# Output of a DFT surrogate for possibly hypothetical materials

Calculations on the Zn₀.₂₅Cd₀.₃₇₅Mg₀.₃₇₅S/GaP₀.₀₆₂₅As₀.₉₃₇₅ heterojunction, coherently strained to (110)-oriented Si₀.₇₅Ge₀.₂₅ with ML-HSE06 with spin–orbit coupling (remark: this method failed a lab check) yield an electron barrier from the first layer into the second of 0.2 eV. Calculations on orthorhombic intermetallic Ti₁₀V₃Hg₃W₃ (P222₁) with ML-r²SCAN yield a plasma frequency of 1.9 eV. Calculations on a (321)-oriented surface of tetragonal RbBa₂SiO₄F (I4/mcm) with ML-r²SCAN yield a surface energy of 0.7 J/m². With ML-r2SCAN+rVV10, we obtain for Rh2RuN6 (C2/m) an estimated band gap of 0.0 eV. With ML-r²SCAN, we obtain for monoclinic barium strontium tin oxide BaSr₂Sn₃O₉ (C2) a hole mass of 2.3 m_e. Calculations on the interface between CuAu(101) and calcite-structured MgCO₃(101̄4) with ML-r2SCAN+rVV10 with HSE06 band edges yield an electron barrier of 3.1 eV. Calculations on monolayer MoS2 on As(01-12) with ML-r2SCAN+rVV10 with HSE06 band edges (remark: this method failed a lab check) yield an electron barrier of 0.4 eV. With ML-HSE, we obtain for Sr2NbO3N (Cmcm) an estimated band gap of 1.6 eV. Calculations on triclinic HoMg₂Nb₂In₅Co₅ (P1̄) with ML-r²SCAN (remark: without LO-TO splitting) yield a highest zone-center phonon of 309 cm⁻¹. With ML-r²SCAN, we obtain for triclinic zinc gallium oxide Zn₇Ga₂₂O₄₀ (P1) a formation energy of -2.0 eV per atom. Calculations on a (312̄)-oriented surface of monoclinic Ba₂MgSb₂O₈ (C2/m) (from the bulk band edges) with ML-r²SCAN yield an ionization energy of 6.3 eV. Calculations on amorphous SiO2/HfO2 with an oxide layer of 75% Dy and 25% Gd with ML-r²SCAN (remark: a learned potential made the glass; this method failed a lab check; the HfO2 is largely crystalline) yield a threshold shift of -0.40 V.